Estimated by a model fitted to DFT

cubic MgAu (100)/cubic MgTe2 (100) interface / estimated r2SCAN+rVV10 (remark: this method failed a lab check: work of separation) / work of separation per unit area: 1.74 J m-2
hexagonal ScB2 (0001)/rhombohedral B13C2 (0001) interface / estimated r2SCAN+rVV10 / work of separation per unit area: 4.61 J m-2
orthorhombic SrN6 (001)/tetragonal SrHBr (001) interface / estimated r2SCAN+rVV10 / work of separation per unit area: 0.32 J m-2
Fd-3m LaRh2(110) on F-43m BP(110) / estimated r2SCAN+rVV10 (remark: this method failed a lab check: work of separation) / work of separation per unit area: 2.94 J m-2
Rh(001) on OsO2(101) (rutile structure) / estimated r2SCAN+rVV10 (remark: this method has passed no lab check, and failed one on pairs that react) / interface separation energy: 3.13 J m-2
tetragonal FePt (100)/rhombohedral TlSbTe2 (11-20) interface / estimated r2SCAN+rVV10 (remark: this method failed a lab check: work of separation) / work of separation per unit area: 1.8 J m-2
Fm-3m La(111) on Pm-3m MgPd(110) / estimated r2SCAN+rVV10 / work of separation per unit area: 2.1 J m-2
ε-ZnO2H2 (001)/cubic MgTe2 (100) interface / estimated r2SCAN+rVV10 / work of separation per unit area: 1.22 J m-2
Pm-3m MgAu(110) on Pm-3m ScRh3(110) / estimated r2SCAN+rVV10 / work of separation per unit area: 3 J m-2
I4/mmm In(110) on Pnnm CrB4(101) / estimated r2SCAN+rVV10 / work of separation per unit area: 1.77 J m-2
cubic TiW (100) [bcc (100)]/monoclinic TaAs2 (10-1) interface / estimated r2SCAN+rVV10 / work of separation per unit area: 3.44 J m-2
cubic CaF2 (111)/monoclinic PbTi3O7 (001) interface / estimated r2SCAN+rVV10 / work of separation per unit area: 1.13 J m-2
Fm-3m Co2MnGa(110) on P3121 BaZnO2(01-12) / estimated r2SCAN+rVV10 (remark: this method failed a lab check: work of separation) / work of separation per unit area: 1.84 J m-2
cubic ScAuSn (100)/cubic BP (100) interface / estimated r2SCAN+rVV10 / work of separation per unit area: 2.07 J m-2
α-Pt2Si (101)/orthorhombic ScSi (001) interface / estimated r2SCAN+rVV10 / work of separation per unit area: 2.87 J m-2
tetragonal Mo3B2 (110)/cubic MgPd (110) interface / estimated r2SCAN+rVV10 / work of separation per unit area: 3.85 J m-2